Values estimated by a neural network for known or invented materials (not first-principles results)

amorphous La<sub>18</sub>Sc<sub>15.6</sub>Lu<sub>6.4</sub>O<sub>60</sub> was studied in ML-r2SCAN+rVV10 (remark: a learned potential made the glass), where its elastic modulus equals 101 GPa.